Estimated by a model fitted to DFT

When the Sr$_{3}$SnO(100)/yttrium dodecaboride (100) interface is calculated with ML-estimated r2SCAN+rVV10, the work of interfacial separation is 2.16 J/m2.
We ran ML-estimated r2SCAN+rVV10 on the palladium monotelluride (10-10)/ZrRh$_{3}$(100) interface and found that its work of interfacial separation is 2.58 J/m2.
When Pnma Ni3B(010) on R32 Ni3S2(01-12) is calculated with ML-estimated r2SCAN+rVV10, the work of interfacial separation is 3.88 J/m2.
We ran ML-estimated r2SCAN+rVV10 on the SrTl(100)/zinc gallium telluride (100) interface (remark: this method failed a lab check: work of separation) and found that its work of interfacial separation is 1.35 J/m2.
When the PrPt$_{2}$(100)/Bi$_{2}$TeO$_{6}$(010) interface is calculated with ML-estimated r2SCAN+rVV10 (remark: this method failed a lab check: work of separation), the work of interfacial separation is 3.01 J/m2.
We ran ML-estimated r2SCAN+rVV10 on the thorium disulfide (100)/germanium(110) interface and found that its work of interfacial separation is 1.01 J/m2.
When the LaCd(100)/SrMg$_{2}$As$_{2}$(0001) interface is calculated with ML-estimated r2SCAN+rVV10 (remark: this method failed a lab check: work of separation), the work of interfacial separation is 1.27 J/m2.
We ran ML-estimated r2SCAN+rVV10 on the TiRe(110)/rhenium(0001) interface and found that its work of interfacial separation is 5.89 J/m2.
We ran ML-estimated r2SCAN+rVV10 on the ditantalum nitride (11-2-1)/Cu$_{2}$CdSiTe$_{4}$(110) interface (remark: this method failed a lab check: work of separation) and found that its work of interfacial separation is 1.91 J/m2.
We ran ML-estimated r2SCAN+rVV10 on the niobium diboride (11-20)/indium(110) interface and found that its work of interfacial separation is 2.05 J/m2.
We ran ML-estimated r2SCAN+rVV10 on the silver(111)/hexagonal carbon(0001) interface and found that its work of interfacial separation is 0.45 J/m2.
When the Ba$_{3}$As$_{14}$(010)/potassium magnesium fluoride (110) interface is calculated with ML-estimated r2SCAN+rVV10, the work of interfacial separation is 0.45 J/m2.
When the TiRu(110)/magnesium fluoride (110) interface is calculated with ML-estimated r2SCAN+rVV10 (remark: this method failed a lab check: work of separation), the work of interfacial separation is 0.94 J/m2.
When Fm-3m NdTe(100) on Fd-3m YPt2(111) is calculated with ML-estimated r2SCAN+rVV10, the work of interfacial separation is 2.09 J/m2.
We ran ML-estimated r2SCAN+rVV10 on the Zr$_{3}$Te(110)/rhenium(10-10) interface and found that its work of interfacial separation is 4.75 J/m2.
We ran ML-estimated r2SCAN+rVV10 on Fd-3m YRh2(111) on Fm-3m Li2Te(111) (remark: this method failed a lab check: work of separation) and found that its work of interfacial separation is 1.47 J/m2.
We ran ML-estimated r2SCAN+rVV10 on Fm-3m ScAs(100) on Pm-3m CsCl(100) (remark: this method failed a lab check: work of separation) and found that its work of interfacial separation is 0.35 J/m2.
We ran ML-estimated r2SCAN+rVV10 on the potassium iodide (100)/red lead (100) interface and found that its work of interfacial separation is 0.36 J/m2.
We ran ML-estimated r2SCAN+rVV10 on the scandium phosphate (100)/lithium telluride (111) interface and found that its work of interfacial separation is 0.51 J/m2.
We ran ML-estimated r2SCAN+rVV10 on the gold(111)/nickel diantimonide (110) interface and found that its work of interfacial separation is 1.96 J/m2.
When the dititanium oxide (01-11)/Ti$_{2}$AlC(0001) interface is calculated with ML-estimated r2SCAN+rVV10, the work of interfacial separation is 3.74 J/m2.
When I41/amd Sn(101) on R-3m Ti8C5(01-15) is calculated with ML-estimated r2SCAN+rVV10, the work of interfacial separation is 2.74 J/m2.
When the cadmium cyanamide (01-12)/rhombohedral germanium telluride (11-20) interface is calculated with ML-estimated r2SCAN+rVV10, the work of interfacial separation is 0.43 J/m2.
We ran ML-estimated r2SCAN+rVV10 on the BaB$_{2}$Se$_{6}$(001)/scandium nitride (100) interface and found that its work of interfacial separation is 0.43 J/m2.